Fm-3m RbI(110) on F-43m AgI(110) was studied in ML-r²SCAN+rVV10 with HSE06 band edges, where its E_v(RbI) - E_v(AgI) equals -1.0 eV.

a rhombohedral barium orthovanadate (01-12)/cubic silicon(100) junction, fit 4 was studied in ML-r²SCAN+rVV10 with HSE06 band edges, where its E_v(Ba3V2O8) - E_v(Si) equals -3.8 eV.

a rhombohedral Ge4As2Te7(0001)/tetragonal silver aluminum telluride (103) junction was studied in ML-r²SCAN+rVV10 with HSE06 band edges, where its E_v(Ge4As2Te7) - E_v(AgAlTe2) equals 0.6 eV.

Within ML-r²SCAN+rVV10 with HSE06 band edges, a rhombohedral RbLuS2(10-14)/rhombohedral Ba2NF(10-14) junction is found to have an E_v(RbLuS2) - E_v(Ba2NF) of -0.8 eV.

Within ML-r²SCAN+rVV10 with HSE06 band edges, a cubic strontium fluoride (111)/tetragonal OsAl2(001) junction is found to have an E_v(SrF2) - E_v(OsAl2) of -6.7 eV.

R-3c PrAlO3(01-12) on R-3m Ge4As2Te7(0001) was studied in ML-r²SCAN+rVV10 with HSE06 band edges (remark: 4f levels left out), where its E_v(PrAlO3) - E_v(Ge4As2Te7) equals -2.2 eV.

a cubic copper(I) iodide (110)/monoclinic alumina(100) junction was studied in ML-r²SCAN+rVV10 with HSE06 band edges, where its E_v(CuI) - E_v(Al2O3) equals 2.4 eV.

Within ML-r²SCAN+rVV10 with HSE06 band edges, a cubic cesium tellurium chloride (100)/cubic potassium tantalate (100) junction is found to have an E_v(Cs2TeCl6) - E_v(KTaO3) of 0.2 eV.

Within ML-r²SCAN+rVV10 with HSE06 band edges, a cubic potassium hydride (110)/tetragonal barium titanate (100) junction is found to have an E_v(KH) - E_v(BaTiO3) of 0.8 eV.

Within ML-r²SCAN+rVV10 with HSE06 band edges, an orthorhombic KAs(001)/tetragonal Mg2NF(101) junction is found to have an E_v(KAs) - E_v(Mg2NF) of 1.5 eV.

F-43m AgI(110) on P21/c La2SiO5(100) was studied in ML-r²SCAN+rVV10 with HSE06 band edges, where its E_v(AgI) - E_v(La2SiO5) equals 1.6 eV.

an orthorhombic ruthenium diarsenide (001)/tetragonal hafnium oxide (001) junction was studied in ML-r²SCAN+rVV10 with HSE06 band edges, where its E_v(RuAs2) - E_v(HfO2) equals 4.0 eV.

a rhombohedral NaHoS2(0001)/rhombohedral molybdenum disulfide (0001) junction was studied in ML-r²SCAN+rVV10 with HSE06 band edges (remark: 4f levels left out), where its E_v(NaHoS2) - E_v(MoS2) equals 0.8 eV.

a cubic rubidium bromide (100)/hexagonal molybdenum ditelluride (0001) junction was studied in ML-r²SCAN+rVV10 with HSE06 band edges, where its E_v(RbBr) - E_v(MoTe2) equals -1.6 eV.

Within ML-r²SCAN+rVV10 with HSE06 band edges, F-43m TiPtGe(110) on Fm-3m KBr(100) is found to have an E_v(TiPtGe) - E_v(KBr) of 3.8 eV.

Within ML-r²SCAN+rVV10 with HSE06 band edges, an orthorhombic calcium metaborate (001)/tetragonal CuBSe2(110) junction is found to have an E_v(CaB2O4) - E_v(CuBSe2) of -2.8 eV.

Within ML-r²SCAN+rVV10 with HSE06 band edges, a cubic magnesium sulfide (100)/cubic lithium chloride (100) junction, fit 2 is found to have an E_v(MgS) - E_v(LiCl) of 2.1 eV.

a cubic lead sulfide (100)/orthorhombic indium monosulfide (010) junction was studied in ML-r²SCAN+rVV10 with HSE06 band edges, where its E_v(PbS) - E_v(InS) equals 1.2 eV.

a cubic aluminum phosphide (110)/tetragonal tin dioxide (100) junction was studied in ML-r²SCAN+rVV10 with HSE06 band edges, where its E_v(AlP) - E_v(SnO2) equals 2.4 eV.

a rhombohedral copper gallium oxide (01-12)/rhombohedral strontium cyanamide (01-12) junction was studied in ML-r²SCAN+rVV10 with HSE06 band edges, where its E_v(CuGaO2) - E_v(SrCN2) equals 0.8 eV.

Within ML-r²SCAN+rVV10 with HSE06 band edges, C2/m AlNbO4(001) on Fm-3m RbI(110) is found to have an E_v(AlNbO4) - E_v(RbI) of -2.0 eV.

Within ML-r²SCAN+rVV10 with HSE06 band edges, a monoclinic arsenic triselenide (010)/cubic silicon(100) junction is found to have an E_v(As2Se3) - E_v(Si) of -0.3 eV.

a cubic argon(110)/tetragonal tin monoxide (001) junction was studied in ML-r²SCAN+rVV10 with HSE06 band edges, where its E_v(Ar) - E_v(SnO) equals -6.6 eV.

Fm-3m HfO2(110) on 4H SiC(10-10), fit 2 was studied in ML-r²SCAN+rVV10 with HSE06 band edges, where its E_v(HfO2) - E_v(SiC) equals -2.6 eV.

Within ML-r²SCAN+rVV10 with HSE06 band edges, Cmcm La3TaO7(100) on I-42d CuGaS2(110) is found to have an E_v(La3TaO7) - E_v(CuGaS2) of -1.1 eV.

R-3c Ga2O3(01-12) on F-43m BP(110) was studied in ML-r²SCAN+rVV10 with HSE06 band edges, where its E_v(Ga2O3) - E_v(BP) equals -3.8 eV.

Within ML-r²SCAN+rVV10 with HSE06 band edges, a rhombohedral Ba2NF(0001)/tetragonal strontium tungstate (001) junction, fit 3 is found to have an E_v(Ba2NF) - E_v(SrWO4) of 4.7 eV.

Fm-3m PbTe(110) on C2/m Y2Si2O7(110) was studied in ML-r²SCAN+rVV10 with HSE06 band edges, where its E_v(PbTe) - E_v(Y2Si2O7) equals 3.3 eV.

a cubic lithium antimonide (110)/orthorhombic gadolinium aluminate (001) junction was studied in ML-r²SCAN+rVV10 with HSE06 band edges (remark: 4f levels left out), where its E_v(Li3Sb) - E_v(GdAlO3) equals 4.1 eV.

Within ML-r²SCAN+rVV10 with HSE06 band edges, an orthorhombic barium zinc oxysulfide (110)/monoclinic nickel phosphorus trisulfide (001) junction is found to have an E_v(BaZnOS) - E_v(NiPS3) of 1.6 eV.

Within ML-r²SCAN+rVV10 with HSE06 band edges, P-3m1 CaZn2P2(0001) on P42/nmc Zn3P2(001) is found to have an E_v(CaZn2P2) - E_v(Zn3P2) of -0.4 eV.

a cubic xenon(111)/cubic gallium arsenide (111)B junction was studied in ML-r²SCAN+rVV10 with HSE06 band edges, where its E_v(Xe) - E_v(GaAs) equals -3.6 eV.